Machine-learning estimates, not calculations

When diffusion of the $\mathrm{Sn_{Ta}}$-$\mathrm{V_{Ta}}$ complex in TaN [P-6m2, No. 187] (WC-type) is calculated with ML-estimated r2SCAN, the migration barrier is 3.54 eV. When As on Zn's site next to La on Zn's site in ZnTe [F-43m] is calculated with ML-estimated HSE06 (remark: shallow levels aren't counted), the transition level below conduction band (+2/+1) is 1.44 eV. When diffusion of the $\mathrm{Ba_{C}}$-$\mathrm{V_{C}}$ complex in SiC [P6$_3$mc, No. 186] (4H, net charge 0) is calculated with ML-HSE06, the migration barrier is 5.19 eV. When Be on Al's site next to Fe on Al's site in α-Al2O3 [R-3c] is calculated with estimated HSE06, the binding energy (positive if they attract) (Be_Al(-1) + Fe_Al(0) → Be_Al–Fe_Al(-1)) is 0.21 eV. We ran ML-estimated HSE06 on In on Si's site next to interstitial Mn in diamond cubic Si [Fd-3m] and found that its binding energy (positive if they attract) (between neutral defects) is 1.54 eV. We ran estimated r2SCAN on Cu hopping between interstitial positions in BeO [P6$_3$mc, No. 186] (wurtzite, doubly positive) and found that its migration barrier is 0.84 eV. When Zr at the La position neighboring Re at the La position in hexagonal La$_2$O$_3$ is calculated with estimated HSE06, the binding energy (positive if they attract) (Re_La(-1) + Zr_La(+1) → Re_La–Zr_La(0)) is 0.47 eV. We ran estimated HSE06 on a Ni interstitial defect neighboring Hf at the Mg position in MgO [Fm-3m, No. 225] and found that its binding energy (positive if they attract) (Fermi level at the valence band's top) is -2.32 eV. We ran ML-estimated HSE06 on Ta at the In position neighboring Sb at the Ga position in InGaZnO$_4$ [P2/m, No. 10] (atomically ordered alloy) and found that its binding energy (positive if they attract) (Fermi level at mid-gap) is -0.94 eV. We ran ML-predicted HSE06 on Sn at the Al position neighboring C at the N position in 2H-AlN and found that its binding energy (positive if they attract) (Fermi level at the valence band's top) is -0.84 eV. We ran ML-HSE06 on a Li interstitial defect neighboring Ta at the Ti position in anatase (TiO$_2$) and found that its binding energy (positive if they attract) (Ta_Ti(+1) + Li_i(+1) → Ta_Ti–Li_i(+2)) is -0.14 eV. When C on F's site next to Nb on Ca's site in CaF2 [Fm-3m] is calculated with ML-estimated HSE06, the binding energy (positive if they attract) (Fermi level at mid-gap) is 2.44 eV. When Zr at the Ga position neighboring Li at the Ga position in wurtzite GaN [P6$_3$mc, No. 186] is calculated with ML-estimated HSE06, the binding energy (positive if they attract) (Fermi level at the valence band's top) is 0.23 eV. We ran estimated HSE06 on W at the Hf position neighboring Mn at the Hf position in ferroelectric orthorhombic HfO$_2$ (remark: shallow levels aren't counted) and found that its transition level above valence band (-2/-3) is 4.85 eV. When a H interstitial defect neighboring Ni at the Si position in sinoite (Si$_2$N$_2$O) is calculated with ML-estimated HSE06 (remark: shallow levels aren't counted), the transition level below conduction band (0/-1) is 4.9 eV. When Zn at the Ce position neighboring Sn at the Ce position in ceria (CeO$_2$) [Fm-3m, No. 225] is calculated with ML-estimated HSE06, the binding energy (positive if they attract) (Sn_Ce(+1) + Zn_Ce(+1) → Sn_Ce–Zn_Ce(+2)) is 0.52 eV. When Y on Ga's site next to a vacancy of P in zinc-blende GaP [F-43m] is calculated with estimated HSE06 (remark: shallow levels aren't counted), the transition level above valence band (-2/-3) is 2.11 eV. We ran ML-estimated HSE06 on a K interstitial defect neighboring Se at the O position in HfZrO$_4$ [Pc, No. 7] (atomically ordered alloy) and found that its binding energy (positive if they attract) (Fermi level at mid-gap) is 0.17 eV. When a K interstitial defect neighboring Se at the O position in rutile GeO$_2$ [P4$_2$/mnm, No. 136] is calculated with surrogate HSE06 (remark: shallow levels aren't counted), the transition level above valence band (+2/+1) is 0.63 eV. When Cd migration by the interstitial mechanism in SiO2 [P3221] (α-quartz, charge 0) is calculated with ML-estimated HSE06, the migration barrier is 0.14 eV. We ran estimated HSE06 on As on Zr's site next to Mg on Zr's site in monoclinic ZrO2 [P21/c] (remark: shallow levels aren't counted) and found that its transition level below conduction band (+1/-1) is 3.89 eV. When a Co interstitial defect neighboring Li at the Y position in cubic Y$_2$O$_3$ [Ia-3, No. 206] is calculated with ML-estimated HSE06, the binding energy (positive if they attract) (Li_Y(0) + Co_i(+2) → Li_Y–Co_i(+2)) is 1.92 eV. When Bi on Si's site next to Bi on Si's site in zinc-blende SiGe [F-43m] (an ordered alloy) is calculated with ML-HSE06, the binding energy (positive if they attract) (Bi_Si(+1) + Bi_Si(+1) → Bi_Si–Bi_Si(+2)) is -0.34 eV. When I migration by the vacancy mechanism in TiC [Fm-3m] (rock-salt, on Ti's site, paired with a vacancy of Ti) is calculated with ML-estimated r2SCAN, the migration barrier is 4.95 eV. We ran surrogate r2SCAN on Te migration by the interstitial mechanism in Ga2O3 [C2/m] (β-phase, charge 0) and found that its migration barrier is 0.38 eV. We ran surrogate HSE06 on Zr hopping between interstitial positions in Si$_3$N$_4$ [P6$_3$/m, No. 176] (β-phase, singly positive) and found that its migration barrier is 1.05 eV. When Ag hopping between interstitial positions in GaAs [F-43m, No. 216] (zinc-blende, doubly positive) is calculated with ML-estimated r2SCAN, the migration barrier is 0.44 eV. We ran surrogate r2SCAN on Ca migration by the vacancy mechanism in Mo [Im-3m] (bcc, on Mo's site, paired with a vacancy of Mo) and found that its migration barrier is 1.65 eV. When Si at the Sr position neighboring Cu at the Ti position in antiferrodistortive SrTiO$_3$ is calculated with ML-HSE06, the binding energy (positive if they attract) (Cu_Ti(-2) + Si_Sr(+2) → Cu_Ti–Si_Sr(0)) is 0.61 eV. We ran ML-estimated HSE06 on Zn at the Sn position neighboring Re at the Sn position in alpha-SnO and found that its binding energy (positive if they attract) (Fermi level at mid-gap) is 1.25 eV. We ran ML-predicted r2SCAN on Na hopping between interstitial positions in YOF [R-3m, No. 166] (rhombohedral, singly positive) and found that its migration barrier is 1.97 eV. We ran surrogate r2SCAN on diffusion of the $\mathrm{Lu_{C}}$-$\mathrm{V_{C}}$ complex in C [Fd-3m, No. 227] (diamond-cubic, singly positive) and found that its migration barrier is 10.02 eV.